| compound | theory | remark | valence band discontinuity ΔE_v (positive if higher in In0.5Ga0.5As) [eV] |
|---|---|---|---|
| In0.5Ga0.5As/ZnSe on Ge(110) | ML-HSE06 + SOC | this method failed a lab check | 1.18 |